Estimated by a model fitted to DFT

Q: What does ML-estimated r2SCAN+rVV10 give for a film of P-1 In$_4$Sn$_3$O$_{12}$ (100) on F-43m ZnS (110)?
A: The work per unit area to separate the interface into two free surfaces is 0.85 J m-2.

Task: estimate the ML-estimated r2SCAN+rVV10 result for Fm-3m Au(100) on P-3m1 BaMg2Sb2(0001) (remark: this method failed a lab check: work of separation).
Answer: work per unit area to separate the interface into two free surfaces 1.53 J m-2